# Learned estimates of DFT results for possibly hypothetical materials (not simulated directly)

Calculations on the AlN (10-10)–LaRu2 interface with ML-r2SCAN with HSE06 band edges (remark: this method failed a lab check) yield a ΦBn of 2.94 eV.

Calculations on YGe on AlGaN2(10-10) with ML-r2SCAN with HSE06 band edges (remark: this method failed a lab check) yield a ΦBn of 1.79 eV.

With ML-r2SCAN with HSE06 band edges, we obtain for the diamond (001)–AuCu3 interface (remark: this method failed a lab check) a ΦBn of 4.44 eV.

Calculations on the AlN (10-10)–YRh interface with ML-r2SCAN with HSE06 band edges (remark: this method failed a lab check) yield a ΦBn of 2.58 eV.